# Values estimated by a neural network for known or invented materials (not simulated directly)

With ML-r²SCAN+rVV10, we obtain for monolayer MoTe2 on In(101) an unrelaxed interfacial cleavage energy of 0.45 J m⁻².